Estimates for ideal, clean interfaces

Formula, Functional, Remark, Work of separation [J/m²]
Fm-3m SrF2(110) on Cmcm Sr2Ta2O7(010), surrogate r2SCAN+rVV10, -, 1.42
YB12(111)/TcP3(100), surrogate r2SCAN+rVV10, this method failed a lab check: work of separation, 2.74
Cmcm Nb2B3(111) on I4/mmm MoSi2(110), surrogate r2SCAN+rVV10, -, 3.4
P63/mmc Cr2AlC(0001) on P63mc CdS(0001)A, surrogate r2SCAN+rVV10, this method failed a lab check: work of separation, 2.7
Ti6O(0001)/NiSi2(111), surrogate r2SCAN+rVV10, -, 3.95
Fd-3m HfMo2(100) on Im-3m Fe(110), surrogate r2SCAN+rVV10, -, 4.44
AlInAs2(112) [zincblende (110)]/Ba2BiSbO6(10-14), surrogate r2SCAN+rVV10, -, 1.24
AlTi4N3(0001)/c-BN(110), surrogate r2SCAN+rVV10, this method failed a lab check: work of separation, 3.99
CuPd(110)–CaF2(111) interface, surrogate r2SCAN+rVV10, this method failed a lab check: a work of adhesion's change between two substrates, 0.53
CaCl2(100)/RbSmS2(11-20), surrogate r2SCAN+rVV10, -, 0.49
YPd3(100)/K3As(10-11), surrogate r2SCAN+rVV10, this method failed a lab check: work of separation, 1.45
tetragonal MoO2(101)/YZn(110), surrogate r2SCAN+rVV10, -, 2.95
Ti(0001)–diamond-type C(001) interface, surrogate r2SCAN+rVV10, this method failed its lab check, 5.38
V3Ge(100)/Ag3PS4(100), surrogate r2SCAN+rVV10, this method failed a lab check: work of separation, 2.7
ScPt3(100)/GaP(100), surrogate r2SCAN+rVV10, this method failed a lab check: work of separation, 3.68
HfSiO4(110)/PbCl2(100), surrogate r2SCAN+rVV10, -, 0.59